Estimated by a model fitted to DFT

- HfMo2 (110) on top of cubic ZnS (110): surrogate r²SCAN+rVV10 (remark: this method failed a lab check: work of separation) ideal work of separation 2.69 J/m²
- TaRu (110) on top of RbLaO2 (10-14): surrogate r²SCAN+rVV10 (remark: this method failed a lab check: work of separation) ideal work of separation 1.36 J/m²
- Dy (10-11) on top of Re (0001): surrogate r²SCAN+rVV10 ideal work of separation 3.82 J/m²
- Nb3Si2 (100) on top of Nb4O5 (100): surrogate r²SCAN+rVV10 ideal work of separation 3.66 J/m²
- NdS (100) on top of CoSi2 (110): surrogate r²SCAN+rVV10 ideal work of separation 1.91 J/m²
- Pd2B (101) on top of LaFeO3 (100): surrogate r²SCAN+rVV10 (remark: this method failed a lab check: work of separation) ideal work of separation 1.12 J/m²
- SrSn (001) on top of hexagonal C (0001): surrogate r²SCAN+rVV10 ideal work of separation 0.32 J/m²
- TiGa3 (001) on top of YSb (100): surrogate r²SCAN+rVV10 ideal work of separation 1.55 J/m²
- trigonal La2O3 (0001) on top of SrZnF4 (112): surrogate r²SCAN+rVV10 ideal work of separation 1.46 J/m²
- Fd-3m LaNi2(100) on Pnna GeAsSe(001): surrogate r²SCAN+rVV10 (remark: this method failed a lab check: work of separation) ideal work of separation 2.1 J/m²
- R32 Ni3S2(10-11) on P63/mcm Sc5Ge3(10-10): surrogate r²SCAN+rVV10 ideal work of separation 2.91 J/m²
- P6/mmm YCo5(0001) on Immm CsO(010): surrogate r²SCAN+rVV10 (remark: this method failed a lab check: work of separation) ideal work of separation 1.78 J/m²